Within ML-r²SCAN, a (11-20)-oriented surface of GaMn (R-3m) is found to have an E_vac − E_F of 4.41 eV. AgLa3O5 (Pbcm) was studied in ML-r²SCAN, quasi-harmonic to first order, where its average linear CTE at room temperature (r2SCAN) equals 7.9 10⁻⁶/K. A (116)-oriented surface of Al7Mg6Sr30Zn10 (P42/mmc) was studied in ML-r²SCAN+rVV10, where its E_vac − E_F equals 2.81 eV. the In0.875Ga0.125As0.8125P0.1875/Al0.8125Ga0.1875As0.3125P0.6875 interface, coherently strained to (110)-oriented GaAs was studied in ML-HSE06 with spin–orbit coupling (remark: this method failed a lab check), where its band offset CBM(Al0.8125Ga0.1875As0.3125P0.6875) − CBM(In0.875Ga0.125As0.8125P0.1875) equals 0.48 eV. the ZnSe(001)/HfGa3 interface was studied in ML-r²SCAN with HSE06 band edges (remark: this method failed a lab check), where its Schottky barrier height for electrons equals 0.89 eV. ordered NaSn0.75Ge0.25P (R3m) was studied in ML-r²SCAN+rVV10, where its shear modulus G equals 22.1 GPa. CrPdS2 (P63/mmc) was studied in ML-r²SCAN, where its shear modulus G equals 36.0 GPa. Within ML-RPBE, a (130)-oriented surface of Ga2PbTe3 (Immm) is found to have a γ_surf of 0.03 J/m². the TaS2–single-layer MoS2 interface was studied in ML-r²SCAN+rVV10 with HSE06 band edges (remark: this method failed a lab check), where its Schottky barrier height for electrons equals 1.71 eV. a stack of two NiS2Br2 monolayers was studied in ML-r²SCAN+rVV10 (remark: this method failed a lab check), where its separation energy per unit area equals 0.242 J/m². MgO5Ti2 (Cc) was studied in ML-r²SCAN, quasi-harmonic to first order, where its average linear CTE at room temperature (r2SCAN) equals 7.2 10⁻⁶/K. Within ML-r²SCAN+U, Cl18Nb6Rb2V (R-3) (temperature: 300 K) is found to have an isotope-pure lattice thermal conductivity (LTC) of 1.04 W m⁻¹ K⁻¹.